Neither calculated nor measured, every value below is a machine-learned model's estimate of what the named method would find. Some random noise has been added.

The short answer is that the ML-r2SCAN solute segregation energy (energy with the dopant at its preferred interface site less that with it in the semiconductor) for the Cl interstitial located at the silicon(100)/Zr<sub>5</sub>Ge<sub>3</sub> boundary (remark: an idealized interface) is -4.5 eV.
For the minimum segregation energy (interface minus semiconductor interior, at the most favourable site) of the Au interstitial in the interfacial region of tungsten disilicide (MoSi2 type)/germanium(110) (remark: an idealized interface), ML-r2SCAN yields -2.3 eV.
Modelling the cobalt monosilicide/silicon(110) interface with interstitial Na (remark: an idealized interface) with ML-r2SCAN, one finds that the dopant segregation energy (positive if the dopant prefers the semiconductor interior to every interface site) is about -2.2 eV.
Note that the ML-r2SCAN segregation energy for B on the Si sublattice in the interfacial region of nickel/silicon(100) (remark: an idealized interface) is about -0.6 eV.
Note that the ML-r2SCAN interfacial dopant segregation energy for one B atom in place of a host Si atom at the a-Sc<sub>0.9</sub>Al<sub>0.1</sub>O<sub>1.5</sub>/silicon(100) interface (remark: an idealized interface; a learned potential made the glass) is -0.4 eV.
Based on ML-r2SCAN, the bulk-to-interface segregation energy for one Ta atom in an interstitial position at the junction of barium monosilicide and silicon(100) (remark: an idealized interface) is estimated at -1.3 eV.
The ML-r2SCAN value of the interfacial segregation energy (energy at the preferred interface site, taking the semiconductor interior as zero) for a substitutional Be atom in the interfacial region of niobium-germanium/silicon(111) (remark: an idealized interface) is -2.3 eV.
When molybdenum on silicon(110) with an extra O atom between lattice sites at the interface (remark: an idealized interface) is treated with ML-r2SCAN, the solute segregation energy (energy with the dopant at its preferred interface site less that with it in the semiconductor) is about -0.67 eV.
For reference, the ML-r2SCAN dopant segregation energy for osmium (hcp) on silicon(111) with the Ge_Si substitutional defect at the interface (remark: an idealized interface) is 0.4 eV.
Based on ML-r2SCAN, the segregation energy (negative when the best interface site is more stable than a site inside the semiconductor) for the cobalt disilicide/silicon(110) heterointerface hosting C occupying one Si site (remark: an idealized interface) is estimated at -0.20 eV.
Going by ML-r2SCAN, the dopant segregation energy for N on a host lattice site at the plane of contact between niobium-germanium and germanium(110) (remark: an idealized interface) should be -3.49 eV.
The ML-r2SCAN prediction for the solute segregation energy (energy with the dopant at its preferred interface site less that with it in the semiconductor) of one Pt atom in an interstitial position in the interfacial region of Mo<sub>3</sub>Ge (A15)/silicon(100) (remark: an idealized interface) is -3.28 eV.
Q: What is the ML-r2SCAN energy of segregation (dopant at the optimal interface site minus dopant in the semiconductor) for substitutional N at the interface of tungsten carbide (WC type) on silicon(100) (remark: an idealized interface)? A: about -2.7 eV.
The entry for one B atom in an interstitial position at the interface of titanium diboride (AlB2 type) on silicon(111) (remark: an idealized interface) records the ML-r2SCAN bulk-to-interface segregation energy as -2.84 eV.
Within ML-r2SCAN, the segregation energy (negative when the best interface site is more stable than a site inside the semiconductor) for substitutional As on the Ge site where VNi<sub>3</sub> meets germanium(110) (remark: an idealized interface) comes to about -1.6 eV.
Note that the ML-r2SCAN segregation energy (negative when the best interface site is more stable than a site inside the semiconductor) for the Na interstitial at the buried interface of Cr<sub>3</sub>Ga (relaxed from COD 1524415)-covered silicon(111) (remark: an idealized interface) is -0.45 eV.
ML-r2SCAN puts the interface segregation energy (referenced to the dopant inside the semiconductor, negative if the best interface site attracts it) for a single C interstitial at the interface of sodium on silicon(100) (remark: an idealized interface) at -2.1 eV.
If ML-r2SCAN is used for Ru at an interstitial site where rhodium silicide (FeSi type) meets silicon(110) (remark: an idealized interface), the resulting minimum segregation energy (interface minus semiconductor interior, at the most favourable site) is -2.1 eV.
